Estimates, from a fitted model

# ML-estimated enthalpy of formation from the elements [eV/atom]; ML-estimated Debye temperature [K]; ML-estimated heat conductivity [W/(m K)]
Ce<sub>4</sub>P<sub>3</sub>: -1.48, 260, 1.9
IrNi: 0.02, 389, 79
PrBiO3: -2.48, 277, 1.3
ZnAs<sub>4</sub>O<sub>11</sub>: -1.46, 399, 4.2
Br3MnK: -1.57, 154, 0.8
O<sub>3</sub>Ru: -0.81, 437, 10
SrDy<sub>3</sub>: 0.01, 145, 6.5
Rh13Pb9: -0.15, 227, 11
V<sub>6</sub>Se<sub>5</sub>: -0.83, 331, 3.7
Rh2Se3: -0.46, 302, 4.0
NbAl<sub>1.45</sub>Cu<sub>0.55</sub>: -0.45, 522, 28
YNb<sub>3</sub>O<sub>9</sub>: -3.12, 501, 1.8
NiYb: -0.34, 202, 24
CaFFeO<sub>4</sub>Ti: -2.95, 516, 3.4
CrSrS<sub>4</sub> [No. 141]: -1.13, 266, 2.1
BaH<sub>4</sub>O<sub>2</sub>F<sub>2</sub>: -2.06, 315, 1.4
Br<sub>7</sub>CsHo<sub>2</sub>: -2.18, 124, 0.51
Al2HgTe4: -0.50, 182, 1.2
Cu16.42GeRu3: 0.06, 329, 20
Cu<sub>2</sub>K<sub>2</sub>B<sub>12</sub>O<sub>21</sub>: -2.46, 466, 4.6
InRhCo<sub>2</sub>: -0.12, 286, 36
sodium lanthanum oxide (NaLaO<sub>2</sub>): -2.96, 380, 3.3
Hg<sub>2</sub>C<sub>6</sub>: 0.50, 223, 27
In4N2Se3: -0.39, 223, 4.9